Surrogate-model predictions

orthorhombic YGe3 (001)/zircon-type GdVO4 (110) stack by ML-predicted r2SCAN+rVV10 (remark: this method failed a lab check: work of separation) -> interfacial work of separation 1 J m⁻²
M-LiTa3O8 (110)/monoclinic Cu2SiS3 (010) stack by ML-predicted r2SCAN+rVV10 -> interfacial work of separation 0.6 J m⁻²
tetragonal CdZnTe2 (001) [zincblende (100)]/orthorhombic Zn2SnO4 (001) [spinel (100)] stack by ML-predicted r2SCAN+rVV10 -> interfacial work of separation 1.2 J m⁻²
cubic AlAs (111)A/rhombohedral KNdS2 (0001) stack by ML-predicted r2SCAN+rVV10 -> interfacial work of separation 0.4 J m⁻²
hexagonal Ti (0001)/cubic HoTl (100) stack by ML-predicted r2SCAN+rVV10 -> interfacial work of separation 3.2 J m⁻²
hexagonal WB2 (0001)/cubic ZrB12 (110) stack by ML-predicted r2SCAN+rVV10 -> interfacial work of separation 5.2 J m⁻²
cubic SrPd2 (100)/rhombohedral CuRhO2 (11-20) stack by ML-predicted r2SCAN+rVV10 (remark: this method failed a lab check: work of separation) -> interfacial work of separation 2.9 J m⁻²
orthorhombic YGe (001)/rock-salt ErAs (100) stack by ML-predicted r2SCAN+rVV10 -> interfacial work of separation 1.3 J m⁻²
TiSi2 (001) [Fddd]/hexagonal Hf5Al3N (0001) stack by ML-predicted r2SCAN+rVV10 -> interfacial work of separation 3.4 J m⁻²
hexagonal Hf (10-10)/tetragonal Mn2Au (001) stack by ML-predicted r2SCAN+rVV10 -> interfacial work of separation 3.7 J m⁻²
cubic MgTe2 (100)/hexagonal CdS (11-20) stack by ML-predicted r2SCAN+rVV10 -> interfacial work of separation 0.9 J m⁻²
matlockite-structured LaOCl (001) covered by Na (110) by ML-predicted r2SCAN+rVV10 (remark: this method failed a lab check: a work of adhesion's change between two substrates) -> interfacial work of separation 0.3 J m⁻²
NiAs-type RhTe (10-10)/cubic Ca (100) stack by ML-predicted r2SCAN+rVV10 -> interfacial work of separation 2.3 J m⁻²
Pm-3m PdCu3(110) on Pm-3m LaAlO3(110) by ML-predicted r2SCAN+rVV10 (remark: this method failed a lab check: work of separation) -> interfacial work of separation 1.6 J m⁻²
tetragonal MnGa (001)/hexagonal TiB2 (10-12) stack by ML-predicted r2SCAN+rVV10 -> interfacial work of separation 4.6 J m⁻²
hexagonal Hf2S (10-10)/rhombohedral RbTmO2 (0001) stack by ML-predicted r2SCAN+rVV10 (remark: this method failed a lab check: work of separation) -> interfacial work of separation 0.4 J m⁻²
P4/mmm CuAu(101) on P63/mmc Re(0001) by ML-predicted r2SCAN+rVV10 -> interfacial work of separation 3.7 J m⁻²
molybdenum disilicide-structured MoSi2 (101) covered by AgMg (110) by ML-predicted r2SCAN+rVV10 (remark: this method has passed no lab check, and failed one on pairs that react) -> interfacial work of separation 2.2 J m⁻²
fcc Rh (100)/trigonal Co2AlSi2 (0001) stack by ML-predicted r2SCAN+rVV10 -> interfacial work of separation 4.8 J m⁻²
Fm-3m Ni(100) on Pnma IrSi(101) by ML-predicted r2SCAN+rVV10 -> interfacial work of separation 4.1 J m⁻²
bcc Mo (110)/B2 VTc (111) stack by ML-predicted r2SCAN+rVV10 -> interfacial work of separation 5 J m⁻²
R-3 MgPdF6(0001) on P-3m1 SnS2(0001) by ML-predicted r2SCAN+rVV10 -> interfacial work of separation 0.3 J m⁻²
D022 NbGa3 (101)/trigonal Te (10-10) stack by ML-predicted r2SCAN+rVV10 (remark: this method failed a lab check: work of separation) -> interfacial work of separation 1.6 J m⁻²
Pm-3m PbTiO3(110) on P21/m TiS3(001) by ML-predicted r2SCAN+rVV10 -> interfacial work of separation 0.3 J m⁻²